Machine-learning estimates, not calculations

Within ML-HSE06, Cd on Ge's site next to Mg on Ge's site in rutile GeO2 (P42/mnm) is found to have a binding energy (positive = bound) for (Cd_Ge-Mg_Ge)⁻⁴ from Cd_Ge⁻² + Mg_Ge⁻² of -1.64 eV.